Estimated by a model fitted to DFT

When cubic LaNi$_2$ (100) on orthorhombic Ca$_2$Sn (001) is calculated with ML-predicted r²SCAN+rVV10 (remark: this method failed a lab check: work of separation), the work of separation is 1.78 J/m².

We ran ML-predicted r²SCAN+rVV10 on P63mc PbI2(0001) [4H polytype] on P-6m2 InSe(0001) and found that its work of separation is 0.16 J/m².

When hexagonal NiAs (10$\bar{1}$1) on tetragonal SrBr$_2$ (100) is calculated with ML-predicted r²SCAN+rVV10 (remark: this method failed a lab check: work of separation), the work of separation is 0.77 J/m².

We ran ML-predicted r²SCAN+rVV10 on P-6m2 GaSe(0001) on I4/mmm Ca4P2O(001) and found that its work of separation is 0.37 J/m².

When tetragonal Gd$_2$BiO$_2$ (101) on tetragonal WSi$_2$ (101) is calculated with ML-predicted r²SCAN+rVV10, the work of separation is 1.7 J/m².

We ran ML-predicted r²SCAN+rVV10 on tetragonal Mo$_2$N (001) on TaN (10$\bar{1}$0) (P$\bar{6}$2m) and found that its work of separation is 3.64 J/m².

When cubic GeTe (110) on cubic SnTe (100) is calculated with ML-predicted r²SCAN+rVV10, the work of separation is 0.4 J/m².

When tetragonal Pa (110) on hexagonal NbGe$_2$ (0001) is calculated with ML-predicted r²SCAN+rVV10, the work of separation is 3.43 J/m².

We ran ML-predicted r²SCAN+rVV10 on hexagonal CdSe (0001)A on tetragonal TlInTe$_2$ (100) and found that its work of separation is 0.51 J/m².

We ran ML-predicted r²SCAN+rVV10 on cubic Fe$_3$O$_4$ (100) on hexagonal AuSn (10$\bar{1}$0) and found that its work of separation is 1.16 J/m².

When R-3m Bi4Se3(0001) on I-42m Cu2HgGeS4(110) is calculated with ML-predicted r²SCAN+rVV10 (remark: this method failed a lab check: work of separation), the work of separation is 0.41 J/m².

When Au (001) in contact with B-ended ScB$_2$ (11$\bar{2}$1) is calculated with ML-predicted r²SCAN+rVV10 (remark: this method has passed no lab check, and failed one on pairs that react), the work of separation is 2.79 J/m².

We ran ML-predicted r²SCAN+rVV10 on Pm-3m ErMg(110) on Fm-3m Mg2Si(110) (remark: this method failed a lab check: work of separation) and found that its work of separation is 1.89 J/m².

We ran ML-predicted r²SCAN+rVV10 on hexagonal Y$_5$Ge$_3$ (10$\bar{1}$0) on hexagonal LaSeF (10$\bar{1}$0) (remark: this method failed a lab check: work of separation) and found that its work of separation is 1.41 J/m².

We ran ML-predicted r²SCAN+rVV10 on AgMg (110) in contact with VB (111) (remark: this method has passed no lab check, and failed one on pairs that react) and found that its work of separation is 2.45 J/m².

We ran ML-predicted r²SCAN+rVV10 on I4/mcm V5Si3(100) on Pn-3m Ag2O(100) (remark: this method failed a lab check: work of separation) and found that its work of separation is 5.04 J/m².